ML estimates for real and hypothetical materials (not first-principles results).

When CaLaZn18Ni4 in I41/amd is calculated with ML-DFT (r2SCAN), the ωp is 3.30 eV.

When Sn₂K₃Cs₃P₂Se₁₄ in P1̄ is calculated with ML-r2SCAN+rVV10, the electron effective mass is 1.77 m_0.